ML-DFT (r2SCAN) gives Bi2Cd4Ba2O9 in I2_12_12_1 a mean lattice thermal conductivity with one isotope of each element at 300 K by the Boltzmann equation in r2SCAN of 1.22 W/(m K).
ML-r2SCAN with hybrid band edges gives amorphous B0.5Si0.5O1.5N0.17 on GaN (remark: a learned potential made the glass; this method failed a lab check) an electron barrier of 4.29 eV.
ML-r2SCAN+rVV10 gives Ca2MgGeI2 in Fddd an energy of formation of -1.13 eV/atom.
ML-r2SCAN+rVV10 with HSE06 band edges predicts that an interstitial H atom (H_{i}) in SnAl4Sb2Te in P-42m (remark: further charges may be stable) has a transition level above valence band (0/-1) of 0.60 eV.
ML-DFT (r2SCAN) gives TaMg3 in P-3c1 a shear modulus of 33.0 GPa.
ML-hybrid DFT (HSE06) predicts that Y28.1Si7.6Ti2.3O62 glass (remark: a learned potential made the glass) has a predicted gap with tail states of 4.85 eV.
ML-hybrid DFT (HSE06) predicts that FeVP2O8F2 in P-1 has an electronic permittivity of 4.17.
ML-r2SCAN+rVV10 predicts that P63mc InN(10-10) on Fm-3m Pd(100) (remark: this method failed a lab check) has a work of separation of 2.73 J/m².
ML-r2SCAN+rVV10 gives Hf-terminated orthorhombic perovskite-structured strontium hafnate (101) covered by chromium (110) (remark: this method failed a lab check) a work of separation of 1.87 J/m².
ML-hybrid DFT (HSE06) gives TiVW4Se12 in Amm2 a predicted band gap of 0.00 eV.
ML-DFT (LDA) gives Tc3CoMo2W in Cmcm a predicted band gap of 0.00 eV.
ML-DFT (r2SCAN) gives non-crystalline zirconium-yttrium-zinc (62 at.% Zr, 23 at.% Y and 15 at.% Zn) (remark: a learned potential made the glass) a formation energy of 0.06 eV/atom.
ML-r2SCAN with HSE06's shift gives Hf25.3Zr6.2Sr2.7O65.8 glass (remark: a learned potential made the glass; this method failed a lab check) a predicted Tauc gap of 5.37 eV.
ML-r2SCAN and r2SCAN+rVV10 predicts that In2BaSe4 in Cccm has an electronic permittivity of 5.74.
ML-DFT (r2SCAN) predicts that the Zn2Pd8Mn(001) surface in C2/m has a surface energy of 1.59 J/m2.
ML-HSE06+SOC predicts that the In0.25Al0.75As0.25P0.75/gallium arsenide heterojunction, pseudomorphic on GaAs(110) (remark: this method failed a lab check) has an electron barrier from the first layer into the second of -0.04 eV.
ML-r2SCAN with HSE06 band edges predicts that substitutional N on the O site (N_{O}) in ordered Cd0.5Zn0.5O in Pna2_1 (remark: further charges may be stable) has a transition level above valence band (0/-1) of 1.46 eV.
ML-r2SCAN with hybrid band edges gives a Sn0.7Ti0.3O1.3/gallium nitride stack (remark: a learned potential made the glass; this method failed a lab check) an electron barrier of 0.12 eV.
ML-r2SCAN+rVV10 gives the C8H5Mn2NO8(010) surface in P-1 an ionization energy of 4.72 eV.
ML-RPBE predicts that the (010) surface of La3Ag4In4 in Immm has an adsorption energy of H by RPBE of -0.41 eV.
ML-r2SCAN+rVV10 gives double-layer CrSe3 (remark: this method failed a lab check) a work of separation of 0.367 J/m².
ML-DD-RSH-CAM gives substitutional Fe on the Sr site (Fe_{Sr}) in Ga2SrO4 in P2_1/c (remark: further charges may be stable) a transition level above valence band (0/-1) of 5.85 eV.
ML-DFT (r2SCAN) predicts that Ni4In3Zn3Al8Ti2Sc4 in P-3m1 has an energy of formation of -0.50 eV/atom.
ML-r2SCAN+rVV10 with HSE06 band edges gives the nickel monoaluminide (110)/gallium telluride monolayer junction (remark: this method failed a lab check) an electron barrier of 0.57 eV.